Q: What does ML-r2SCAN with HSE06's shift give for amorphous Mo46Ge33B21 oxide (remark: a learned potential made the glass; this method failed a lab check)?
A: The predicted optical band gap (Tauc) is 4.25 eV.

Q: What does ML-r2SCAN meta-GGA give for a-HfSiO$_{4}$ covered by Ag$_{3}$Zr (remark: a learned potential made the glass)?
A: The unrelaxed work of adhesion is 0.66 J m-2.

Q: What does ML-r2SCAN with HSE06 band edges give for a V$_\text{K}$ center in potassium thiogallate (Pna2$_{1}$, No. 33) (remark: further charges may be stable)?
A: The charge-state transition level (0/−) referenced to the VBM is 0.75 eV.

Task: estimate the ML-r2SCAN+rVV10 result for C$_{5}$H$_{6}$ClNO$_{4}$S (P2$_{1}$/c, No. 14).
Answer: formation enthalpy -0.47 eV/atom

Task: estimate the ML-r2SCAN+rVV10 result for ordered BaCdTe$_{1.5}$Se$_{0.5}$ (Pbcn, No. 60).
Answer: compression modulus 34.0 GPa

Q: What does ML-r2SCAN+rVV10 give for Ti$_{0.8}$Zr$_{0.13}$Lu$_{0.04}$Si$_{0.03}$O$_{1.98}$ glass (remark: a learned potential made the glass)?
A: The ρ is 4.35 g/cm3.

Q: What does ML-r2SCAN meta-GGA give for Cr$_{4}$Te$_{5}$Zr (P-6m2, No. 187)?
A: The predicted E$_{gap}$ is 0.00 eV.

Q: What does an ML model of the study of a defect (r2SCAN, against HSE06's band edges) give for a H$_\text{i}$ center in bismuth tantalate (Pnna, No. 52) (remark: further charges may be stable)?
A: The E$_{form}$ (mid-gap Fermi level, growth conditions favoring the defect) is 0.17 eV.